Estimates, from a fitted model

Columns: ML-estimated fundamental gap [electronvolts]; ML-estimated thermal conductivity λ [W/(m K)]; ML-estimated dielectric constant ε_∞; ML-estimated highest optical mode frequency [cm^-1]; ML-estimated melting point T_m [K]
Mg0.05Cd1.95GeS4 2.7 1.72 5.4 406 1200
Bi0.8Na0.2FeO3 2.0 2.58 6.1 678 1300
CuEr2NaSe4 1.8 1.40 6.4 208 1500
Fe0.4Ge0.6Te 0.48 1.67 23.6 226 890
CdAg2SnS4 1.8 0.97 6.1 347 1200
Rb2PdBr4 1.8 0.95 2.86 241 740
Yb1.2Gd0.8O3 (Ia-3, No. 206) 4.8 4.73 3.70 627 2600
KO3Os 0.14 8.1 12.4 665 1600
Ga0.999Eu0.01N0.991 (P6_3mc, No. 186) 3.2 97 5.1 706 2400
O13PRb3W3 3.3 1.22 3.45 1156 1100
Cu0.75Ag0.2In0.3Al0.7Te2 (I-42d) 1.6 1.53 8.1 323 1100
ClK3O4W 5.1 1.29 2.55 915 1100
Na2Si0.25Sn0.75As2 1.2 1.14 7.9 374 910
Ag2In2PdS7Sn 1.6 0.73 7.5 376 1100
I2O11Te6 (Cmcm, No. 63) 2.9 1.75 5.2 696 880
CuRb4S7Si2 2.7 0.68 3.61 625 1000
V0.03Si0.97O2 4.4 6.1 2.34 1206 1500
Ba4As2.548P0.052 0.8 0.80 9.5 182 1600
Cs2GeSe3 2.3 0.62 4.00 300 900
Cu3Y0.71Sb0.29S4 1.3 1.53 8.1 365 1200
O7RbSe2Ta 4.5 1.53 3.48 932 1100
EuGeHgO4 2.7 2.31 3.89 765 1400
Nd2Co2S2O3 1.5 2.64 5.9 558 1700
In1.78Ga0.22CuS3.5 1.6 2.17 6.9 357 1200
CsLaGeSe4 2.5 0.73 5.4 292 1200
InO8P2Pr 4.9 2.85 3.07 1134 1600
Nb2Tl4Te11 0.57 0.73 12.5 246 840
C4Gd2O2S8Zn 3.3 1.48 4.36 1356 950
Cs2MgSe8Si3 2.9 0.65 4.45 522 950
Be3Sb1.95Te0.05 0.72 8.8 12.5 533 1400
V0.47Ta0.53O2 1.6 4.38 5.4 834 2200
Bi0.25Sb0.75P 0.44 2.43 24.9 321 850